Machine-learning estimates, not calculations

Calculations on a manganese–bismuth defect pair (Mn(i)–Bi(Si)) in c-Si with ML-predicted HSE06 yield a pair binding energy for (Bi(Si)–Mn(i))^{••} formed from Bi(Si)^{•} + Mn(i)^{•} (energy cost of separating the pair) of -0.16 eV.

With ML-HSE06, we obtain for a molybdenum–aluminum defect pair (Mo(Hf)–Al(Hf)) in monoclinic HfO2 a pair binding energy for neutral pair from neutral constituents (energy cost of separating the pair) of 2.79 eV.

With ML-HSE06, we obtain for a cobalt–vacancy defect pair (Co(i)–Vac(Te)) in zinc blende CdTe (space group F-43m, No. 216) a pair binding energy for (Vac(Te)–Co(i))^{•••} formed from Vac(Te)^{••} + Co(i)^{•} (energy cost of separating the pair) of -0.49 eV.

Calculations on a lithium–arsenic defect pair (Li(Ga)–As(Ga)) in beta-Ga2O3 with estimated HSE06 yield a pair binding energy for (As(Ga)–Li(Ga))^{×} formed from As(Ga)^{••} + Li(Ga)′′ (energy cost of separating the pair) of 1.97 eV.

With ML-HSE06, we obtain for a fluorine–carbon defect pair (F(i)–C(N)) in c-BN a pair binding energy for (C(N)–F(i))^{••} formed from C(N)^{•} + F(i)^{•} (energy cost of separating the pair) of 1.98 eV.

With ML-estimated HSE06, we obtain for Pt on C's site next to Sc on Si's site in 4H-SiC (space group P63mc) a pair binding energy for neutral pair from neutral constituents (energy cost of separating the pair) of 2.32 eV.

Calculations on a calcium–carbon defect pair (Ca(Ga)–C(Ga)) in hexagonal GaN with surrogate HSE06 yield a pair binding energy for Fermi level at the valence band maximum (energy cost of separating the pair) of 1.33 eV.

With ML-HSE06, we obtain for a zirconium–arsenic defect pair (Zr(In)–As(Zn)) in indium gallium zinc oxide InGaZnO4 (space group P2/m, No. 10) (compositionally ordered alloy) a pair binding energy for neutral pair from neutral constituents (energy cost of separating the pair) of -0.15 eV.